Approximate values from a learned model (not simulated directly):

| crystal | space group | system | theory | result |
|---|---|---|---|---|
| Ni2AgHf3 | Cmmm | neutral V_{Ag} center | ML-r2SCAN meta-GGA | change of the net moment by a vacancy 0.003 μB |
| FeAs2F6 | P-1 | - | ML-r2SCAN+U | Debye temperature of the mean phonon frequency 474 K |